Within ML-r2SCAN with hybrid band edges, amorphous Si0.7Be0.3O1.03N0.44 on Si (remark: a learned potential made the glass; this method failed a lab check) is found to have a band offset CBM(Si0.7Be0.3O1.03N0.44) − CBM(Si) of 2.46 eV.

Within ML-r2SCAN+rVV10, Ta(110) on ReB2(10−10) (rhenium diboride structure) (remark: this method failed a lab check) is found to have an interface separation energy of 5.76 J m⁻².

amorphous S-Ge-Te-Ga (30 at.% Ge, 11 at.% Te and 7 at.% Ga, balance S) was studied in ML-HSE06 (remark: a learned potential made the glass), where its predicted gap without tail states equals 2.23 eV.

the MgSiTeO5(010) surface (Cmcm) (from the bulk band edges) was studied in ML-r2SCAN, where its ionisation energy equals 7.38 eV.

AuAl2 on GaAs(110) was studied in ML-r2SCAN, where its interfacial energy per unit area (γ_int) equals 0.92 J m⁻².

Within ML-r2SCAN+rVV10, BaCa2ZnTi2O8 (P2_1/c) is found to have a ΔE_f of -3.14 eV/atom.

Within ML-r2SCAN, a-SiO2/(Ba,Rb)O_x/a-HfO2 (Ba:Rb = 50:50 in the interlayer) (remark: a learned potential made the glass; this method failed a lab check; the HfO2 is largely crystalline) is found to have a gate threshold voltage shift of -1.798 V.

Within ML-RPBE, the Pr2VIr3(10-11) surface (R-3m) is found to have a RPBE adsorption energy of H of -0.65 eV.

Within ML-r2SCAN, Tl solute in Ti at 400 K is found to have a Gibbs energy of GB segregation of -0.35 eV.

Within ML-RPBE, the Ti6Al2C(11-20) surface (P-3m1) is found to have a RPBE adsorption energy of H of -1.05 eV.

Within ML-r2SCAN, the Sc3RuC4/zinc oxide (10-10) interface is found to have an interfacial energy per unit area (γ_int) of -2.67 J m⁻².

The As(i) defect in Al2AsP (R3m) was studied in ML-r2SCAN with HSE06 band edges (remark: further charges may be stable), where its (1-/0) thermodynamic transition level above the valence band edge equals 1.31 eV.

Within ML-r2SCAN+U, SrMn(CO3)2 (R-3) is found to have a predicted bandgap of 4.39 eV.

Zr2Mg14N3 (C2/c) was studied in ML-r2SCAN, where its predicted bandgap equals 0.00 eV.

MgInAl2GeN5 (P1) was studied in ML-HSE06, where its predicted bandgap equals 3.55 eV.

scandium(0001) on top of molybdenum trioxide (100) was studied in ML-r2SCAN+rVV10 with HSE06 band edges, where its electron injection barrier equals 0.47 eV.

Within ML-HSEsol, Cs4CuInAs2S8 (C2) is found to have a predicted bandgap of 2.82 eV.

Within ML-r2SCAN, Ti2WAu9 (I4/mmm) is found to have a shear modulus G of 38.5 GPa.

tantalum carbide (100) on a molybdenum trioxide (100) substrate was studied in ML-r2SCAN+rVV10 with HSE06 band edges (remark: this method failed a lab check), where its electron injection barrier equals 0.27 eV.

TeH5C9SeS (Cm) was studied in ML-r2SCAN+rVV10, where its predicted bandgap equals 0.90 eV.

amorphous SiYAlON (19.7 at.% Si, 12.4 at.% Y, 6.6 at.% Al, 48.5 at.% O and 12.9 at.% N) was studied in ML-r2SCAN (remark: a learned potential made the glass), where its formation energy per atom equals -2.81 eV/atom.

Within ML-DD-RSH-CAM, the Cu(i) defect in CuLuO2 (R-3m) (remark: further charges may be stable) is found to have a (0/1+) thermodynamic transition level above the valence band edge of 3.50 eV.

Within ML-r2SCAN+rVV10, single-layer tin disulfide on a gold(100) electrode is found to have an unrelaxed work of separation W_sep of 0.76 J m⁻².

P63/mmc Co(0001) on F-43m VFeSb(100) was studied in ML-r2SCAN+rVV10 with HSE06 band edges (remark: this method failed a lab check), where its electron injection barrier equals 0.66 eV.

amorphous As-S-Ge (42 at.% S and 14 at.% Ge, balance As) was studied in ML-r2SCAN+D3 (remark: a learned potential made the glass), where its formation energy per atom equals -0.07 eV/atom.

ruthenium aluminide (110) on top of yttrium orthosilicate (001) was studied in ML-r2SCAN+rVV10 (remark: this method failed a lab check), where its interface separation energy equals 1.13 J m⁻².

Within ML-r2SCAN+rVV10, C13H10N2O3 (P-1) is found to have a ΔE_f of -0.14 eV/atom.

amorphous TaScSiTiON (12.4 at.% Ta, 10 at.% Sc, 9.6 at.% Si, 2.4 at.% Ti, 56.4 at.% O and 9.2 at.% N) was studied in ML-r2SCAN (remark: a learned potential made the glass), where its formation energy per atom equals -2.84 eV/atom.

Cu3Au(111) on top of yttrium orthoaluminate (100) was studied in ML-r2SCAN+rVV10 (remark: this method failed a lab check), where its interface separation energy equals 1.12 J m⁻².

the ZnB2Se4(112) surface (I-4) was studied in ML-r2SCAN, where its surface energy γ equals 0.44 J m⁻².

Sr16AgCa28 (P2/m) was studied in ML-r2SCAN+rVV10, where its incompressibility equals 15.3 GPa.

amorphous SiScTaON (20.3 at.% Si, 10 at.% Sc, 5.3 at.% Ta, 55.4 at.% O and 9 at.% N) was studied in ML-r2SCAN (remark: a learned potential made the glass), where its formation energy per atom equals -2.82 eV/atom.